formula; space group; case; functional; remark; result
V₅Rh₆Ge; Immm, no. 71; neutral Va_Rh, under rhodium-rich conditions; ML-r²SCAN; -; formation energy E_f 2.56 eV
Y₅Si₃/InGaP₂ (110) Schottky junction; -; -; ML-r²SCAN; -; interface energy -1.16 J m-2
interface between crystalline HfAlC₂ and a-ZrO₂, with 2 O/nm² at the interface; -; -; ML-r²SCAN; a learned potential made the glass; unrelaxed work of adhesion 4.18 J m-2
ErTm₂V₃C₆; I4₁/amd, no. 141; (100) facet; ML-r²SCAN; -; surface energy γ 1.59 J m-2
Ca2CdP2; Cmc21; Al on Cd's site; ML-HSE; further charges may be stable; (−/0) acceptor level above the valence band 1.86 eV
NbSi₂SrO₆; P1, no. 1; -; ML-r2SCAN+U; -; K0 93 GPa
Al₃Fe₂₆; R3m, no. 160; -; ML-r²SCAN; -; shear elastic modulus 68 GPa
CuBe₂AlSe₄; I-4, no. 82; (101) facet; ML-r²SCAN; -; E_vac − E_VBM 5.43 eV
Y₃Ni₄B₄Ti₃; I4/mmm, no. 139; -; ML-r²SCAN; -; room-temperature resistivity 71 uOhm cm
RbTaO3; C2/m; W on Ta's site; ML-r2SCAN with HSE06 band edges; further charges may be stable; (−/0) acceptor level above the valence band 4.81 eV
Sr₂PtGa; P2₁/m, no. 11; -; ML-r²SCAN; -; Drude plasma energy ħΩ_p 3.31 eV
In2TiO5; Pnma; N on O's site, in the growth that favours it most; ML-r2SCAN with HSE06 band edges; further charges may be stable; formation energy with the Fermi level at midgap 2.61 eV
HoPtB4; Pbam; neutral Ho vacancy, Ho-rich; ML-r²SCAN; -; formation energy E_f 4.24 eV
Ag₉Ga₂Sn; P4/mmm, no. 123; -; ML-r2SCAN, quasi-harmonic to first order; -; αV/3 at 300 K (r2SCAN) 22.7 ppm/°C
amorphous HfTiTaYON (20 at.% Hf, 9.4 at.% Ti, 6.4 at.% Ta, 1.9 at.% Y, 31.1 at.% O and 31.1 at.% N); -; -; ML-r²SCAN; a learned potential made the glass; static relative permittivity εr 27.0
interface between Ru₃Ni and a-HfSiO₄; -; -; ML-r²SCAN; "a learned potential made the glass; this method failed a lab check"; effective work function (EWF) 4.63 eV
amorphous Ge26Te27S34Se13; -; -; an ML model of a learned potential; -; density 3.85 g/cc
K₂Pt₃Te₄; Fmmm, no. 69; -; ML-HSE; -; estimated band gap Eg 1.13 eV
Nb₃GeNO; P3m1, no. 156; -; ML-r²SCAN; -; Drude plasma energy ħΩ_p 3.60 eV
amorphous Sb–P–Te (5 at.% Sb, 10 at.% P and 85 at.% Te); -; -; ML-r2SCAN with HSE06's shift; "a learned potential made the glass; this method failed a lab check"; estimated E_Tauc 0.47 eV
amorphous Fe–Ti–P (65 at.% Fe, 10 at.% Ti and 25 at.% P); -; -; ML-r²SCAN; a learned potential made the glass; density 6.62 g/cc
Sr10Si7Ag10Pd; P3m1; -; ML-r²SCAN; -; Drude plasma energy ħΩ_p 2.23 eV
KNaTeWS2; C2/c; -; ML-r2SCAN+rVV10; -; hole effective mass 1.30 m₀
BaSrAlTaO₆; P4/nmm, no. 129; -; ML-r²SCAN; -; optical dielectric constant 4.19